According to ML-r2SCAN, YZrGa<sub>2</sub>NiPt (Cm, No. 8) has a phonon-limited resistivity at 300 K of 40.7 μΩ cm.
According to ML-PBEsol, Ni<sub>3</sub>BAs (C2/m, No. 12) has a phonon-limited resistivity at 300 K of 26.8 μΩ cm.
According to ML-r2SCAN, Ir<sub>4</sub>Pd<sub>4</sub>Ge (I4/mmm, No. 139) has a phonon-limited resistivity at 300 K of 27.0 μΩ cm.
According to ML-r2SCAN, PdPt<sub>2</sub>B<sub>2</sub> (Cc, No. 9) has a phonon-limited resistivity at 300 K of 18.7 μΩ cm.
At the ML-PBEsol level, BaAl7In8FePd2 (Pmma) shows a phonon-limited resistivity at 300 K of 32.9 μΩ cm.
According to ML-PBEsol + SOC, SrPdZnGa (R3m) has a phonon-limited resistivity at 300 K of 20.1 μΩ cm.
At the ML-PBEsol + SOC level, Li<sub>3</sub>Ti<sub>3</sub>Ga<sub>2</sub>N (Fm-3m, No. 225) shows a phonon-limited resistivity at 300 K of 90 μΩ cm.
At the ML-r2SCAN level, ordered RhIn<sub>0.75</sub>Al<sub>0.25</sub> (P4/mmm, No. 123) shows a phonon-limited resistivity at 300 K of 6.9 μΩ cm.
At the ML-r2SCAN level, Nb<sub>3</sub>B<sub>2</sub> (P4/mbm, No. 127) shows a phonon-limited resistivity at 300 K of 9.1 μΩ cm.
At the ML-r2SCAN level, V<sub>2</sub>Ni<sub>9</sub>Ag (P4/mmm, No. 123) shows a phonon-limited resistivity at 300 K of 28.9 μΩ cm.
At the ML-r2SCAN level, YInGa2 (Pm-3) shows a phonon-limited resistivity at 300 K of 19.5 μΩ cm.
According to ML-PBEsol, Ni<sub>2</sub>CoGe (Fm-3m, No. 225) has a phonon-limited resistivity at 300 K of 14.4 μΩ cm.
According to ML-r2SCAN, Sc<sub>4</sub>S<sub>3</sub> (R-3m, No. 166) has a phonon-limited resistivity at 300 K of 57 μΩ cm.
According to ML-PBEsol, Sc<sub>5</sub>Ni<sub>9</sub>Si<sub>7</sub> (P-6, No. 174) has a phonon-limited resistivity at 300 K of 74 μΩ cm.
At the ML-PBEsol level, PdSn<sub>3</sub> (Pm-3m, No. 221) shows a phonon-limited resistivity at 300 K of 17.3 μΩ cm.
According to ML-r2SCAN, KCu<sub>4</sub>S<sub>3</sub> (P4/mmm, No. 123) has a phonon-limited resistivity at 300 K of 80 μΩ cm.
According to ML-r2SCAN, Li<sub>4</sub>ON<sub>2</sub> (Imm2, No. 44) has a phonon-limited resistivity at 300 K of 36.4 μΩ cm.
At the ML-PBEsol + SOC level, Pt<sub>5</sub>Au<sub>4</sub> (Pca2<sub>1</sub>, No. 29) shows a phonon-limited resistivity at 300 K of 17.4 μΩ cm.
According to ML-r2SCAN, UNi<sub>4</sub>Sn (F-43m, No. 216) has a phonon-limited resistivity at 300 K of 107 μΩ cm.
At the ML-r2SCAN level, AuScTe<sub>3</sub> (P-1, No. 2) shows a phonon-limited resistivity at 300 K of 104 μΩ cm.
According to ML-PBEsol, La<sub>2</sub>Mg<sub>2</sub>Ag (I4/mmm, No. 139) has a phonon-limited resistivity at 300 K of 60 μΩ cm.
According to ML-r2SCAN, Ti<sub>2</sub>AlN (R3m, No. 160) has a phonon-limited resistivity at 300 K of 18.1 μΩ cm.
According to ML-PBEsol + SOC, LaThTe<sub>6</sub> (Amm2, No. 38) has a phonon-limited resistivity at 300 K of 26.0 μΩ cm.
According to ML-r2SCAN, LaPtSi<sub>3</sub> (I4mm, No. 107) has a phonon-limited resistivity at 300 K of 21.8 μΩ cm.
At the ML-r2SCAN level, ScCu<sub>9</sub>Zn<sub>4</sub> (I4/mcm, No. 140) shows a phonon-limited resistivity at 300 K of 16.2 μΩ cm.
According to ML-r2SCAN, La<sub>7</sub>Y<sub>6</sub>Fe<sub>28</sub>Si<sub>16</sub>C (Cm, No. 8) has a phonon-limited resistivity at 300 K of 157 μΩ cm.
According to ML-r2SCAN, CrAu<sub>5</sub> (P-3m1, No. 164) has a phonon-limited resistivity at 300 K of 11.5 μΩ cm.
According to ML-r2SCAN, Hf4Si3AsSe4 (Pmm2) has a phonon-limited resistivity at 300 K of 17.6 μΩ cm.
According to ML-r2SCAN, CaRu<sub>2</sub>Si<sub>2</sub> (I4/mmm, No. 139) has a phonon-limited resistivity at 300 K of 20.6 μΩ cm.
At the ML-PBEsol + SOC level, Fe2Zn (I4/mmm) shows a phonon-limited resistivity at 300 K of 8.7 μΩ cm.
At the ML-PBEsol level, CoRhTaO<sub>6</sub> (P4<sub>2</sub>nm, No. 102) shows a phonon-limited resistivity at 300 K of 87 μΩ cm.
At the ML-r2SCAN level, OHg3 (P63/mmc) shows a phonon-limited resistivity at 300 K of 45.5 μΩ cm.